Estimates from a network trained on simulations for materials that may not exist (not simulated directly):

crystal, functional, remark, estimated Tauc gap energy E_T [eV]
non-crystalline As9Bi29Te62, ML-r2SCAN with HSE06's shift, a learned potential made the glass; this method failed a lab check, 0.82
"non-crystalline Ga2O3-ZrO2-HfO2 (33.3 mol% ZrO2 and 15.2 mol% HfO2, balance Ga2O3)", ML-r2SCAN with HSE06's shift, a learned potential made the glass; this method failed a lab check, 4.46
non-crystalline As28Se66Sn6, ML-r2SCAN with HSE06's shift, a learned potential made the glass; this method failed a lab check, 1.48
amorphous Al17Sn5Te61S17, ML-r2SCAN with HSE06's shift, a learned potential made the glass; this method failed a lab check, 0.63
amorphous Si54Al29Co17 oxide, ML-r2SCAN with HSE06's shift, a learned potential made the glass; this method failed a lab check, 4.73
amorphous Zr56Cu22Hf22 oxide, ML-r2SCAN with HSE06's shift, a learned potential made the glass; this method failed a lab check, 4.41
amorphous Se90Ti10 oxide, ML-r2SCAN with HSE06's shift, a learned potential made the glass; this method failed a lab check, 4.07
non-crystalline Sr0.46Y0.28Al0.26OxNy (N/(N+O) = 0.5), ML-r2SCAN with HSE06's shift, a learned potential made the glass; this method failed a lab check, 2.84
non-crystalline Ti0.77Nb0.2Al0.03O2.085, ML-r2SCAN with HSE06's shift, a learned potential made the glass; this method failed a lab check, 4.04
non-crystalline La0.8Te0.2O1.6, ML-r2SCAN with HSE06's shift, a learned potential made the glass; this method failed a lab check, 3.90
"non-crystalline SiO2-TiO2-B2O3 (34.6 mol% TiO2 and 4.7 mol% B2O3, balance SiO2)", ML-r2SCAN with HSE06's shift, a learned potential made the glass; this method failed a lab check, 4.74
non-crystalline As26Sb15Se30W29, ML-r2SCAN with HSE06's shift, a learned potential made the glass; this method failed a lab check, 1.50
"non-crystalline La2O3-HfO2-PbO (31.7 mol% HfO2 and 9.5 mol% PbO, balance La2O3)", ML-r2SCAN with HSE06's shift, a learned potential made the glass; this method failed a lab check, 4.14
non-crystalline C6S7Se87, ML-r2SCAN with HSE06's shift, a learned potential made the glass; this method failed a lab check, 1.53
amorphous Ge40Te41Se19, ML-r2SCAN with HSE06's shift, a learned potential made the glass; this method failed a lab check, 0.57
non-crystalline La0.38Si0.32Y0.23Zr0.07OxNy (N/(N+O) = 0.2), ML-r2SCAN with HSE06's shift, a learned potential made the glass; this method failed a lab check, 4.13